Machine-learning estimates, not calculations

## beta-Ga₂O₃ (C2/m), Kᵢ-Nᵢ
ML-estimated HSE06 results
binding energy (positive = bound) for Kᵢ⁺¹ + Nᵢ⁺¹ → (Kᵢ–Nᵢ)⁺²: -0.1 eV

## wurtzite GaN (P6₃mc), Lu_Ga-Sc_Ga
ML-HSE06 results
binding energy (positive = bound) for Lu_Ga⁰ + Sc_Ga⁰ → (Lu_Ga–Sc_Ga)⁰: -0.01 eV

## diamond cubic Si (Fd-3m), interstitial C next to interstitial Cl
estimated HSE06 results
binding energy (positive = bound) for neutral defects: 2.21 eV

## monoclinic ordered Hf₀.₅Zr₀.₅O₂ (Pc), Fe_Zr-N_O, an ordered alloy
ML-predicted HSE06 results
binding energy (positive = bound) for Fe_Zr⁺¹ + N_O⁺⁵ → (Fe_Zr–N_O)⁺⁶: 1.16 eV

## monoclinic O₂Zr, V_Zr-Mnᵢ
ML-HSE06 results
binding energy (positive = bound) for neutral defects: 7.11 eV

## monoclinic HfO2 (P21/c), C on O's site next to W on Hf's site
ML-estimated HSE06 results
binding energy (positive = bound) for neutral defects: 3.41 eV

## zinc-blende InP (F-43m), Be on In's site next to interstitial Co
surrogate HSE06 results
binding energy (positive = bound) for Be_In⁻¹ + Coᵢ⁺² → (Be_In–Coᵢ)⁺¹: 1 eV

## CuAu-I ordered In₀.₅Ga₀.₅As (P4̄m2), C_As-Cl_As, an ordered alloy
ML-estimated HSE06 results
binding energy (positive = bound) for C_As⁻¹ + Cl_As⁺² → (C_As–Cl_As)⁺¹: 0.6 eV

## 4H-CSi, Bi_C-Ge_C
estimated HSE06 results
binding energy (positive = bound) for p-type limit, EF = Ev: -0.27 eV

## B4 OZn, S_O-Coᵢ
estimated HSE06 results
binding energy (positive = bound) for EF = Ev + Eg/2: 0.08 eV

## wurtzite AlN (P6₃mc), Ge_Al-Liᵢ
ML-estimated HSE06 results
binding energy (positive = bound) for EF = Ev + Eg/2: -0.55 eV

## α-quartz SiO2 (P3221), C on Si's site next to interstitial C
ML-estimated HSE06 results
binding energy (positive = bound) for C_Si⁰ + Cᵢ⁻² → (C_Si–Cᵢ)⁻²: 1.95 eV

## α-Al2O3 (R-3c), Br on O's site next to Ga on Al's site
ML-predicted HSE06 results
binding energy (positive = bound) for Br_O⁺² + Ga_Al⁰ → (Br_O–Ga_Al)⁺²: 0.22 eV

## zinc-blende SZn, Al_Zn-Na_Zn
surrogate HSE06 results
binding energy (positive = bound) for Al_Zn⁺¹ + Na_Zn⁻¹ → (Al_Zn–Na_Zn)⁰: 0.52 eV

## hexagonal La₂O₃ (P3̄m1), Ge_La-K_La
ML-estimated HSE06 results
binding energy (positive = bound) for Ge_La⁻³ + K_La⁻² → (Ge_La–K_La)⁻⁵: -0.47 eV

## C (Fd-3m), Cl on C's site next to interstitial K
surrogate HSE06 results
binding energy (positive = bound) for Cl_C⁰ + Kᵢ⁺¹ → (Cl_C–Kᵢ)⁺¹: 1.41 eV

## InGaZnO4 (P2/m), S on O's site next to interstitial Li, an ordered alloy
estimated HSE06 results
binding energy (positive = bound) for S_O⁰ + Liᵢ⁺¹ → (S_O–Liᵢ)⁺¹: 0.12 eV

## rutile SnO2 (P42/mnm), Mg on Sn's site next to Re on Sn's site
ML-estimated HSE06 results
binding energy (positive = bound) for Mg_Sn⁻¹ + Re_Sn⁺³ → (Mg_Sn–Re_Sn)⁺²: 1.81 eV

## h-BN (P6₃/mmc), N_B-S_N
ML-predicted HSE06 results
binding energy (positive = bound) for n-type limit, EF = Ec: 3.79 eV

## zinc-blende GaAs (F-43m), Zn on Ga's site next to interstitial Cr
surrogate HSE06 results
binding energy (positive = bound) for Zn_Ga⁻¹ + Crᵢ⁺² → (Zn_Ga–Crᵢ)⁺¹: 0.86 eV

## rutile GeO2 (P42/mnm), Ag on Ge's site next to Al on Ge's site
surrogate HSE06 results
binding energy (positive = bound) for Ag_Ge⁻³ + Al_Ge⁻¹ → (Ag_Ge–Al_Ge)⁻⁴: -1.06 eV

## zinc-blende SeZn, Ag_Zn-Al_Zn
ML-predicted HSE06 results
binding energy (positive = bound) for neutral defects: 2.46 eV

## sinoite (N₂OSi₂), Liᵢ-Oᵢ
ML-HSE06 results
binding energy (positive = bound) for Liᵢ⁺¹ + Oᵢ⁻² → (Liᵢ–Oᵢ)⁻¹: 2.5 eV

## β-N₄Si₃, C_Si-Liᵢ
ML-predicted HSE06 results
binding energy (positive = bound) for p-type limit, EF = Ev: 0.24 eV

## rhombohedral perovskite AlLaO₃, Fe_Al-Zn_Al
surrogate HSE06 results
binding energy (positive = bound) for neutral defects: 0.47 eV

## 2H-MoS₂ (P6₃/mmc), Fe_Mo-O_S
estimated HSE06 results
binding energy (positive = bound) for Fe_Mo⁰ + O_S⁰ → (Fe_Mo–O_S)⁰: 0.01 eV

## diamond-cubic Ge, Pt_Ge-Mnᵢ
ML-estimated HSE06 results
binding energy (positive = bound) for Pt_Ge⁻¹ + Mnᵢ⁰ → (Pt_Ge–Mnᵢ)⁻¹: 1.31 eV

## zinc-blende Si₀.₅Ge₀.₅ (F4̄3m), K_Ge-Sb_Si, an ordered alloy
estimated HSE06 results
binding energy (positive = bound) for K_Ge⁻³ + Sb_Si⁺¹ → (K_Ge–Sb_Si)⁻²: 1.17 eV

## zinc-blende GaSb, V_Sb-Niᵢ
surrogate HSE06 results
binding energy (positive = bound) for p-type limit, EF = Ev: 0.68 eV